compound & symmetry & theory & smallest eigenvalue of the unscreened plasma frequency tensor [eV] \\
\hline
orthorhombic barium palladium germanide Ba$_3$Pd$_4$Ge$_4$ & Pmmm & ML-r2SCAN+rVV10 & 2.07 \\